{"compound": "Cu(111)/α-cristobalite-type SiO2(111) interface", "method": "ML-r2SCAN+rVV10 with HSE06 band edges", "electron barrier [eV]": 4.81}
{"compound": "Ag(111)/Ca-terminated CaSnO3(010) interface", "method": "ML-r2SCAN+rVV10 with HSE06 band edges", "electron barrier [eV]": 1.08}
{"compound": "Co(0001) on SrO(001) (rock salt structure)", "method": "ML-r2SCAN+rVV10 with HSE06 band edges", "electron barrier [eV]": 2.28}
{"compound": "In(101) on LiF(110) (rock salt structure)", "method": "ML-r2SCAN+rVV10 with HSE06 band edges", "electron barrier [eV]": 5.70}